These calculated values have been blurred a little, so none is exact

crystal, space group, case, functional, remark, result
wurtzite AlN, P63mc, B occupying one Al site paired with Si at a site normally held by Al at nearest-neighbour distance, approximate HSE06, -, transition level above valence band (0/-1) 5.45 eV
bixbyite In2O3, -, complex of gallium in place of one indium atom and a vacant indium site, approximate HSE06, -, energy gain upon Ga_In(0) + v_In(0) → Ga_In–v_In(0) 0.36 eV
4H-SiC, -, nearest-neighbor pair of O at a C site and Mg substituting for Si, approximate HSE06, -, fixed-charge binding energy (q = +1) 3.02 eV
α-Al2O3, R-3c, nearest-neighbor pair of Mg in place of one Al atom and F in place of one O atom, approximate HSE06, -, binding energy of the complex formed via F_O(+1) + Mg_Al(0) → F_O–Mg_Al(+1) 0.44 eV
monoclinic ZrO2, -, one N atom in place of a host O atom as a nearest neighbour of a single Ca atom replacing Zr, approximate HSE06, -, (+3/+2) level measured from the valence band maximum 1.62 eV
BAs, -, "Mo in interstitial configuration carrying total charge 0, zinc-blende", approximate r2SCAN, "In r2SCAN the search met a form with two or more host atoms on other elements' sites, 2.7 eV under the path's top", migration enthalpy (in all three dimensions) 3.39 eV
Si-I, -, As on Si's site next to interstitial F, approximate HSE06, -, E(+2/0) − E_VBM -0.23 eV
monoclinic HfO2, P21/c, lutetium atom occupying a hafnium site next to an oxygen vacancy, approximate HSE06, -, +1/0 ionization level above the VBM 4 eV
wurtzite GaN, P63mc, Ca_Ga-Cd_Ga complex, approximate HSE06, -, energy of the +1/0 transition above the valence band top -0.21 eV
periclase (MgO), -, gallium at a magnesium site paired with a H_i interstitial, approximate HSE06, -, binding energy evaluated at the conduction band's bottom 0.32 eV
zinc-blende InP, -, vacant In site paired with Sn on the In sublattice at nearest-neighbour distance, approximate HSE06, Sn_In–v_In(0) can rearrange into a lower defect; Sn_In–v_In can rearrange into a lower defect, ε(0/-1) referenced to the valence band edge 0.22 eV
cubic Y2O3, -, F-on-O substitution and Ca on the Y sublattice on neighbouring sites, approximate HSE06, a level of Ca_Y–F_O(-1) may be missing, binding energy (positive if they attract) (Ca_Y(-1) + F_O(0) → Ca_Y–F_O(-1)) 0.23 eV
hexagonal La2O3, P-3m1, vacancy of La next to interstitial H, approximate HSE06, the host may rearrange around v_La–H_i(0); the host may rearrange around v_La(0), E_B (neutral) 4.9 eV
HfZrO4, Pc, "one W atom in place of a host Hf atom and the Al-on-Zr substitution on neighbouring sites, an ordered alloy", approximate HSE06, -, position of the -2/-3 level above the VBM 5.18 eV
α-quartz SiO2, -, Al on Si's site next to As on Si's site, approximate HSE06, -, pair binding energy at total charge 0 1.16 eV
zinc-blende GaAs, F-43m, Zn at a site normally held by Ga directly beside Se at a site normally held by As, approximate HSE06, -, binding energy (positive if they attract) (Fermi level at the valence band's top) 0.58 eV
InGaZnO4, P2/m, "F on O's site next to interstitial F, an ordered alloy", approximate HSE06, F_i can rearrange into a lower defect, binding energy (positive if they attract) (F_O(+1) + F_i(-1) → F_O–F_i(0)) 0.97 eV
bulk hexagonal BN, -, V_B-V_N complex, approximate HSE06, -, transition level above valence band (0/-1) 1.97 eV
zinc-blende GaP, -, Si on the Ga sublattice in the first coordination shell of Zn on the Ga sublattice, approximate HSE06, -, binding energy (positive if they attract) (Si_Ga(+1) + Zn_Ga(-1) → Si_Ga–Zn_Ga(0)) 0.68 eV
HfSiO4, I41/amd, F_O-F_O complex, approximate HSE06, some electrons of F_O–F_O(-4) may be the host's own; the host may rearrange around F_O(-1), "complex binding energy, F_O(-1) + F_O(-1) + 2 e⁻ → F_O–F_O(-4) 0.3 eV"
fluorite CaF2, -, fluorine vacancy beside oxygen at a fluorine site, approximate HSE06, -, binding energy (positive if they attract) (O_F(-1) + v_F(0) → O_F–v_F(-1)) 0.54 eV
wurtzite ZnO, P63mc, Zn vacancy beside Ag replacing a Zn atom, approximate HSE06, -, "energy lowering upon pairing, Ag_Zn(0) + v_Zn(-1) → Ag_Zn–v_Zn(-1) 1.04 eV"